{"formula": "SSeW", "sg": "R3m, no. 160", "xc": "ML-r2SCAN+rVV10 and r2SCAN", "largest shear thickness coupling k2 [%]": 1.1}
{"formula": "FeS14Sn2Y6", "sg": "P3, no. 143", "xc": "ML-r2SCAN and HSE06", "largest shear thickness coupling k2 [%]": 11.5}
{"formula": "Be2O4Ti", "sg": "P4322, no. 95", "xc": "ML-r2SCAN", "largest shear thickness coupling k2 [%]": 0.0}
{"formula": "ClCu3Se3Te", "sg": "R3m, no. 160", "xc": "ML-r2SCAN", "largest shear thickness coupling k2 [%]": 1.0}
{"formula": "MoOS", "sg": "R3m", "xc": "ML-r2SCAN+rVV10 and r2SCAN", "largest shear thickness coupling k2 [%]": 4.1}
{"formula": "AlCOY", "sg": "P63mc, no. 186", "xc": "ML-r2SCAN", "largest shear thickness coupling k2 [%]": 7.0}
{"formula": "NpO25Ta9", "sg": "I-4, no. 82", "xc": "ML-r2SCAN", "largest shear thickness coupling k2 [%]": 0.2}
{"formula": "S6Sc2Zn3", "sg": "R3m, no. 160", "xc": "ML-r2SCAN", "largest shear thickness coupling k2 [%]": 0.2}
{"formula": "BiCaMg2P", "sg": "P3m1, no. 156", "xc": "ML-r2SCAN+rVV10 and r2SCAN", "largest shear thickness coupling k2 [%]": 0.1}
{"formula": "IrSSb", "sg": "P213, no. 198", "xc": "ML-r2SCAN", "largest shear thickness coupling k2 [%]": 0.0}
{"formula": "La3MgO12Ti4", "sg": "P1, no. 1", "xc": "ML-r2SCAN+U and HSE06", "largest shear thickness coupling k2 [%]": 0.8}
{"formula": "BiMn3P6Si3Sn", "sg": "I-43m, no. 217", "xc": "ML-r2SCAN", "largest shear thickness coupling k2 [%]": 0.5}
{"formula": "HfIn2MgO6", "sg": "R3, no. 146", "xc": "ML-r2SCAN", "largest shear thickness coupling k2 [%]": 1.3}
{"formula": "SrAg2SnS4", "sg": "Ama2", "xc": "ML-r2SCAN", "largest shear thickness coupling k2 [%]": 2.7}
{"formula": "GeNdRbS4", "sg": "P21212, no. 18", "xc": "ML-r2SCAN+rVV10 and r2SCAN", "largest shear thickness coupling k2 [%]": 0.1}
{"formula": "BeHgS2", "sg": "P3m1, no. 156", "xc": "ML-r2SCAN+rVV10 and r2SCAN", "largest shear thickness coupling k2 [%]": 4.6}
{"formula": "As3Be2PSn2", "sg": "C2, no. 5", "xc": "ML-r2SCAN", "largest shear thickness coupling k2 [%]": 0.1}
{"formula": "AcSnO3", "sg": "Ama2", "xc": "ML-r2SCAN", "largest shear thickness coupling k2 [%]": 5.0}
{"formula": "MnSe8Zn7", "sg": "F-43m, no. 216", "xc": "ML-r2SCAN", "largest shear thickness coupling k2 [%]": 0.0}
{"formula": "CuO6UZn2", "sg": "P1, no. 1", "xc": "ML-r2SCAN and HSE06", "largest shear thickness coupling k2 [%]": 6.6}
{"formula": "AsCd2P3Sn2", "sg": "C2, no. 5", "xc": "ML-r2SCAN", "largest shear thickness coupling k2 [%]": 0.2}
{"formula": "NbO5V", "sg": "Pna21, no. 33", "xc": "ML-r2SCAN", "largest shear thickness coupling k2 [%]": 2.3}
{"formula": "Na3LaO3", "sg": "I-43m", "xc": "ML-r2SCAN", "largest shear thickness coupling k2 [%]": 0.8}
{"formula": "In2PoS2", "sg": "I41md, no. 109", "xc": "ML-r2SCAN+rVV10 and r2SCAN", "largest shear thickness coupling k2 [%]": 2.0}